Estimated by a model fitted to DFT

## KMgF3(110)/Ga2Se3(010) junction
ML-estimated r2SCAN+rVV10 results
work per unit area to separate the interface into two free surfaces: 0.65 J m-2